Surrogate-model predictions

| compound | functional | remark | work of separation [J/m^2] |
|---|---|---|---|
| PtSn(10-10) [P6_3/mmc]/ScS(100) [Fm-3m] | ML-estimated r2SCAN+rVV10 | - | 1.12 |
| FeNi3(111) [Pm-3m]/Y5Ge3(0001) [P6_3/mcm] | ML-estimated r2SCAN+rVV10 | - | 2.89 |
| CuSe2(001) [Pnnm]/AgCu2PS4(010) [Pmn2_1] | ML-estimated r2SCAN+rVV10 | this method failed a lab check: work of separation | 0.6 |
| MoTe2(001) [P2_1/m]/Ti2GaC(0001) [P6_3/mmc] | ML-estimated r2SCAN+rVV10 | - | 2.35 |